| Crystal | Space group | System | Method | Remark | Result |
|---|---|---|---|---|---|
| YPuScO5 | Aea2, no. 41 | - | ML-DFT (r2SCAN) | - | ΔE_f -3.69 eV per atom |
| CsKLiBiO3 | P21/m | (011) surface | ML-DFT (r2SCAN) | - | ionisation energy 3.63 eV |
| non-crystalline Co56Hf23B21 | - | - | ML-DFT (r2SCAN) | a learned potential made the glass | formation energy relative to the pure elements -0.20 eV per atom |
| Sc5As2S | Pnma, no. 62 | - | ML-DFT (r2SCAN) | - | plasma frequency 1.75 eV |
| film of Fe(110) on LaAlO3(10−14) (rhombohedral perovskite structure) | - | - | ML-r2SCAN+rVV10 with HSE06 band edges | - | n-type Schottky barrier 1.34 eV |
| Ba15SnTe8O40 | P1, no. 1 | - | ML-DFT (r2SCAN) | - | ΔE_f -2.22 eV per atom |
| Ba8ZrTi3Cu4S20 | Cmc21 | - | ML-r2SCAN+rVV10 | without LO-TO splitting | top zone-centre optical mode 448 1/cm |
| Pa-3 PtP2(100) on Fd-3m SrPd2(100) | - | - | ML-r2SCAN+rVV10 | this method failed a lab check | work of separation 2.55 J/m2 |
| In0.81Sn0.19O1.595 glass | - | - | ML-r2SCAN+rVV10 | a learned potential made the glass | Young's modulus of elasticity 112 GPa |
| SiO2-B2O3-ZrO2 glass (molar ratio 53.3:21.2:25.5) | - | - | ML-r2SCAN+rVV10 | a learned potential made the glass | formation energy relative to the pure elements -2.95 eV per atom |
| TaMn3Co3Pt2 | Amm2, no. 38 | - | ML-DFT (r2SCAN) | - | ΔE_f -0.34 eV per atom |
| Pd6Ag5Zn (100) | Pm, no. 6 | - | ML-DFT (r2SCAN) | - | surface energy 1.34 J/m2 |
| SrMnIrO6 | P31m | - | ML-r2SCAN+U | - | estimated E_g 0.61 eV |
| Zr4Ir12B15 | P-1 | - | ML-DFT (r2SCAN) | - | ΔE_f -0.60 eV per atom |
| CuSc2B4O10 | P21/c | O migration by the interstitial mechanism, charge: -2, path: the easiest | ML-r2SCAN on a learned potential's paths | - | migration energy 0.73 eV |
| Ga2O3-Al2O3-ZnO glass (molar ratio 37.9:23.4:38.7) | - | - | ML-r2SCAN+rVV10 | a learned potential made the glass | Young's modulus of elasticity 113 GPa |
| Zn4Pd3W | Im-3m | (110) surface | an ML model of the study of adsorption in HSE06 (starting from r2SCAN+rVV10's structures) | - | O adsorption energy (HSE06) -0.72 eV |
| Pm-3m BaZrO3(110) on P42/mnm TiO2(110) | - | - | ML-r2SCAN+rVV10 with HSE06 band edges | - | valence band step from TiO2 to BaZrO3 -0.34 eV |
| Ti8VSb2 | Immm, no. 71 | - | ML-DFT (r2SCAN) | - | plasma frequency 1.68 eV |
| La2ZnO4 (001) | P42/ncm, no. 138 | - | ML-RPBE | - | N adsorption energy (RPBE) 2.19 eV |
| Sc2Zr5N8 | Cmmm | - | ML-DFT (r2SCAN) | - | ΔE_f -1.94 eV per atom |
| Al2O3–BaTl interface | - | - | ML-DFT (r2SCAN) | a learned potential made the glass; this method failed a lab check | effective work function (EWF) 3.28 eV |
| NdMoO4Br | P-1, no. 2 | H_i center | ML-r2SCAN with HSE06 band edges | further charges may be stable; 4f levels left out | acceptor ionization energy (0/−1) 2.85 eV |
| BaxSr1−xHfO3 (x = 0.5)/CaxPb1−xSnO3 (x = 0.5) heterojunction, pseudomorphic on AgNbO3(001) | - | - | an ML model of a dielectric-dependent hybrid with spin–orbit coupling | this method failed a lab check | conduction band step from Ba0.5Sr0.5HfO3 to Ca0.5Pb0.5SnO3 -1.32 eV |